Estimated by a model fitted to DFT

Fe(110)/Mo(100) interface | ML-estimated r2SCAN+rVV10 | ideal work of separation: 4.52 J/m2
Fm-3m MgS(100) on P63/mmc MnTe(10-12) | ML-estimated r2SCAN+rVV10 | ideal work of separation: 0.36 J/m2
HfW2(111)/TaN(11-20) (P-62m) interface | ML-estimated r2SCAN+rVV10 | ideal work of separation: 4.58 J/m2
Pa-3 PdSb2(100) on P213 CoSi(100) | ML-estimated r2SCAN+rVV10 | ideal work of separation: 1.85 J/m2
HfW2(111)/Bi(0001) interface | ML-estimated r2SCAN+rVV10 | ideal work of separation: 2.64 J/m2
Ge(111)/hexagonal CdS(0001)B interface | ML-estimated r2SCAN+rVV10 | ideal work of separation: 1.36 J/m2
NiTe2(0001)/Ta5B6(010) interface | ML-estimated r2SCAN+rVV10 | ideal work of separation: 1.57 J/m2
YAg(100)/Co2B(110) interface | ML-estimated r2SCAN+rVV10 | ideal work of separation: 4.78 J/m2